Neural-network predictions for known or invented materials (not calculations)

rubidium lithium copper oxide (Rb2Li2Cu4O7) in Cmcm by ML-r²SCAN (remark: without LO-TO splitting) -> top optical phonon 700 cm⁻¹